Surrogate-model predictions

## cubic ScS(100)/tetragonal Zr₃GeO₈(001) interface
surrogate r2SCAN+rVV10 results
remark: this method failed a lab check: work of separation
work of separation: 1.84 J/m²

## body-centered cubic W(110)/orthorhombic Au₂O₃(110) interface
surrogate r2SCAN+rVV10 results
remark: this method failed a lab check: work of separation
work of separation: 5.94 J/m²

## orthorhombic Y₃Ge₅(011)/face-centered cubic Au(100) interface
surrogate r2SCAN+rVV10 results
work of separation: 2.32 J/m²

## cubic SrMg(111)/monoclinic ScNbO₄(110) interface
surrogate r2SCAN+rVV10 results
remark: this method failed a lab check: work of separation
work of separation: 1.43 J/m²

## K(110)/Ta-terminated ε-Fe2N-structured Ta₂N(0001) interface
surrogate r2SCAN+rVV10 results
remark: this method has passed no lab check, and failed one on pairs that react
work of separation: 1.17 J/m²

## hexagonal Zr₅Ge₃(10-10)/orthorhombic CsS(011) interface
surrogate r2SCAN+rVV10 results
remark: this method failed a lab check: work of separation
work of separation: 1.91 J/m²

## orthorhombic PtGe₂(110)/cubic Ba₃SnO(100) interface
surrogate r2SCAN+rVV10 results
work of separation: 1.66 J/m²

## Pnma PtSi(100) on I-42m Cu2ZnSiTe4(103)
surrogate r2SCAN+rVV10 results
remark: this method failed a lab check: work of separation
work of separation: 1.23 J/m²